# Surrogate-model predictions for real and hypothetical materials (not calculations)

formula & method & remark & predicted optical band gap E$_{g}$ from the Tauc plot [eV] \\
\hline
amorphous In$_{0.63}$W$_{0.19}$Al$_{0.18}$O$_{1.785}$ & ML-r2SCAN with HSE06's shift & a learned potential made the glass; this method failed a lab check & 3.54 \\
amorphous Sn$_{0.39}$La$_{0.33}$Nb$_{0.28}$O$_{1.975}$ & ML-r2SCAN with HSE06's shift & a learned potential made the glass; this method failed a lab check & 4.18 \\